At the ML-r²SCAN level, CaCO3 (P63/mmc) shows a predicted Eg of 4.18 eV.

According to ML-HSE06 + spin-orbit coupling, the ZnSe0.5625Te0.4375/Cd0.3125Mg0.6875S0.0625Se0.9375 heterojunction, strained to Zn0.625Mg0.375Se (001) (remark: this method failed a lab check) has a valence band discontinuity ΔEv (positive if higher in ZnSe0.5625Te0.4375) of 1.09 eV.

At the ML-r²SCAN level, sodium lithium tin hydride (Na4Li2Sn3H18) (Cmm2) shows a hole effective mass mh* of 1.59 m0.

According to ML-GW (G₀W₀@r2SCAN), RbC4O3N2H4Br (P21/c) has a predicted Eg of 6.11 eV.